# Estimates from a network trained on simulations for possibly hypothetical materials

Calculations on InVSbO6 (space group C2/c) with ML-r²SCAN+U and HSE06 yield a wavenumber of the most intense infrared band of 453 cm⁻¹.
Calculations on SrIn2Sn2Pd2Rh2 (space group C2/m) with ML-r²SCAN yield a mean atomic volume of 20.9 Å³/atom.